Rough figures, taken from calculations and perturbed at random

Crystal; Space group; Case; Functional; Remark; Transition level above valence band (+1/0) [eV]
Hf1 O4 Zr1; No. 7; Mg-on-Hf substitution neighboring a Sr-on-Hf substitution (Mg_Hf–Sr_Hf), modeled as an ordered alloy; approximate HSE; the host may rearrange around Mg_Hf–Sr_Hf(+1); 0.34